These notes report only estimates from a machine-learned model of what the named methods would give, not calculations or measurements. Some random noise has been added.

Based on ML-predicted HSE06, the cluster binding energy (isolated neutral vacancy and dopants minus the neutral cluster) for a vacancy whose nearest neighbours include one Be and three Zn in diamond-cubic Ge (Fd-3m) is estimated at 3.0 eV.
ML-predicted r²SCAN predicts the segregation energy (minimum dopant energy over interface sites minus its energy within the semiconductor) for one Na atom in an interstitial position at the SiGe(110) face beneath a layer of Er2Pt (remark: an idealized interface) to be -0.97 eV.
Modelling the nearest-neighbour configuration of an adsorbed C atom and a single Sc atom replacing Mo in monolayer MoS2 with ML-predicted HSE06, one finds that the neutral complex binding energy is about 1.2 eV.
The value we adopt for the ML-predicted r2SCAN+rVV10 relaxed work of separation of Ti-terminated 312 MAX-structured Ti3AlC2(0001) coated with TiN(001), with S impurities at 1.1e15 cm⁻² at the boundary (remark: this method has passed no lab check, and failed one on pairs that react) is 1.4 J/m².
When Be replacing Si paired with a Cr interstitial in zinc blende SiGe (alloy with ordered site occupancy) is treated with ML-predicted HSE06, the association energy (> 0 is attractive) for neutral pair from neutral constituents is 1.8 eV.
If ML-predicted HSE06 is used for Al on Si's site next to Be on Ge's site in zinc-blende SiGe (F-43m, an ordered alloy), the resulting E_bind for neutral pair from neutral constituents (positive means attraction) is about 0.20 eV.
In this work, the bulk-to-interface segregation energy for substitutional Bi sitting between the Y3Ge5 film and the Si(111) surface (remark: an idealized interface) at the ML-predicted r²SCAN level is about -1.36 eV.
The ML-predicted r²SCAN result for the segregation energy (final minus initial energy as the dopant leaves the semiconductor interior for the best interface site) of a single Ta interstitial at the interface between YC2 and Si(110) (remark: an idealized interface) is about -2.4 eV.
Our ML-predicted HSE06 estimate of the binding energy Eb for neutral pair from neutral constituents (energy cost of separating the pair) for a pair made of a substitutional chromium dopant and a substitutional iron dopant in diamond cubic Si is about 1.40 eV.
What does ML-predicted r²SCAN give for the segregation energy (negative when the best interface site is more stable than a site inside the semiconductor) of an interstitial Ta atom at the plane of contact between FeGe (FeSi type) and Ge(110) (remark: an idealized interface)? about -4.13 eV.
Note on the (Sb_Ge–Li_Ge) defect complex in zinc-blende SiGe (F-43m, an ordered alloy): complex binding energy (neutral defects, energy released on pairing) with ML-predicted HSE06 is about 1.5 eV.
Applied to the Ti interstitial at the interface between TaS2 and Si(001) (remark: an idealized interface), ML-predicted r²SCAN gives the interface segregation energy (referenced to the dopant inside the semiconductor, negative if the best interface site attracts it) as -3.8 eV.
